Estimates, from a fitted model

# ML-estimated formation enthalpy [eV/atom]; ML-estimated thermal conductivity λ [W/(m K)]; ML-estimated average volume per atom [Å³/atom]; ML-estimated T_m [K]; ML-estimated incompressibility [GPa]
Li₉Ta₃SiO₁₄: -2.8, 1.98, 9.8, 1551, 95
Mn₂O: -1.2, 9.9, 11.6, 1634, 117
Cr₃FeI₁₂: -0.51, 0.83, 34, 729, 15.4
Cs10YbFe6F31: -3.0, 1.38, 18.9, 947, 22.4
BaFe₂: 0.20, 5.4, 22, 1084, 44.8
Pr₂P: -1.2, 7.6, 27, 1890, 65
La₆NiSn₆S₂₂: -1.4, 0.93, 24, 1323, 55
Gd₀.₉₄Y₀.₀₆FeO₃: -2.8, 4.36, 11.6, 2014, 185
P2SO7: -1.9, 3.55, 13.2, 531, 22.9
Si2Cr3: -0.31, 5.8, 12.2, 1797, 168
Rh₃Ga: -0.36, 20.3, 13.9, 1621, 224
CrN3Na3: -0.43, 3.36, 14.4, 1035, 50
LaCl₃O₉: -0.79, 1.78, 15.0, 598, 33.6
F19Rb4Sb3: -2.7, 1.56, 17.1, 636, 14.1
Na(CuTe)2: -0.41, 7.6, 23, 988, 39.3
Na₂Gd: 0.08, 16.2, 38, 650, 13.0
tetragonal Sc₅B₄ (P4₁2₁2, #92): -0.67, 13.6, 14.7, 1856, 115
Ag₀.₉Sb₀.₁: -0.01, 56, 17.9, 1006, 89
TaI5: -0.47, 0.69, 39, 659, 11.2
ordered TmSb₀.₅P₀.₅: -1.4, 8.9, 25, 2342, 79
Hg₄Ir: 0.03, 13.4, 23, 720, 65
ZnGeO₃: -1.9, 7.2, 10.1, 1595, 195
Li₄CoO₃: -1.9, 6.1, 9.6, 1506, 80
Br₄InRb: -1.4, 0.58, 37, 642, 10.4